# Surrogate-model predictions for possibly hypothetical materials (not calculations)

Calculations on Ba₃SrSb₁₆O₄₄ [P6₃22, no. 182] with ML-DFT (r2SCAN) yield a formation energy of -1.8 eV/atom.
With ML-DFT (r2SCAN), we obtain for LaSc2Fe2SiSn7Ru8 [P4/nmm] a plasma frequency of 2.1 eV.
With ML-HSE06 + spin-orbit coupling, we obtain for the AlSb₀.₈₇₅As₀.₁₂₅/Al₀.₅₆₂₅In₀.₄₃₇₅Sb heterojunction, (001) orientation, at the in-plane lattice constant of GaSb (remark: this method failed a lab check) an electron barrier from the first layer into the second of 0.0 eV.
Calculations on a-Si₀.₅₃Y₀.₄₇O₁.₇₇ with ML-DFT (r2SCAN) (remark: a learned potential made the glass) yield a formation energy of -3.3 eV/atom.
Calculations on TaN(100)/single-layer SnO with ML-r²SCAN+rVV10 yield a unrelaxed work of separation of 1.6 J/m².
Calculations on LaTe(100)/MgTa₂O₆(101) with ML-r²SCAN+rVV10 with HSE06 band edges (remark: this method failed a lab check) yield an electron barrier of 0.2 eV.
Calculations on Li₂NaGaAs₂ [Ibam, no. 72] with ML-DFT (r2SCAN) yield a formation energy of -0.7 eV/atom.
Calculations on a-La₀.₄₇Si₀.₃₇Ti₀.₁₆O₁.₇₇ with an ML model of a learned potential yield a density of 4.7 g/cm³.